rhombohedral Li1 Lu1 Se2 (R-3m) / ML-r²SCAN / maximum polar-mode LO frequency ω_LO: 291 cm^-1
tetragonal Br2 I4 Pt1 Rb2 (I4/mmm) / ML-r2SCAN + SOC / spin-splitting strength α in the conduction band: 0.000 eV Å